At ambient conditions the ML-estimated forbidden gap of As2Mg (space group #14) is 1.51 eV.
Input parameters for SrCa(OH)4·H2O: ML-estimated band gap = 4.36 eV